Approximate values from a learned model for possibly hypothetical materials:

Within ML-DFT-r2SCAN, NbO5As in Pna21 is found to have a vibrational Helmholtz free energy at 50 K of 75.9 meV per atom.

Sr6O5H in C2/m was studied in ML-DFT-r2SCAN, where its vibrational Helmholtz free energy at 50 K equals 45.2 meV per atom.

WCd3N4 in I-4 was studied in ML-DFT-r2SCAN, where its vibrational Helmholtz free energy at 50 K equals 60.5 meV per atom.

Within ML-DFT-r2SCAN, Lu2Si2O7 in P21/c is found to have a vibrational Helmholtz free energy at 50 K of 84.0 meV per atom.

Ir7Sc4Ge6 in Im-3m was studied in ML-DFT-r2SCAN, where its vibrational Helmholtz free energy at 50 K equals 31.2 meV per atom.

Within ML-DFT-r2SCAN, Sc8Si2Se3S3 in I4/mmm is found to have a vibrational Helmholtz free energy at 50 K of 39.0 meV per atom.

K3WO(SH)S3 in Pmn21 was studied in ML-r2SCAN+rVV10, where its vibrational Helmholtz free energy at 50 K equals 55.6 meV per atom.

HfGa2 in Cmcm was studied in ML-DFT-r2SCAN, where its vibrational Helmholtz free energy at 50 K equals 26.3 meV per atom.

Within ML-DFT-r2SCAN, TaSc3CaF13 in P21/m is found to have a vibrational Helmholtz free energy at 50 K of 50.7 meV per atom.

PdCdNdLaS5 in P1 was studied in ML-DFT-r2SCAN, where its vibrational Helmholtz free energy at 50 K equals 31.8 meV per atom.

Cs4SnBr6 in R-3c was studied in ML-r2SCAN+rVV10, where its vibrational Helmholtz free energy at 50 K equals 9.6 meV per atom.

Cd2GdAg3O6 in C2/m was studied in ML-DFT-r2SCAN, where its vibrational Helmholtz free energy at 50 K equals 45.9 meV per atom.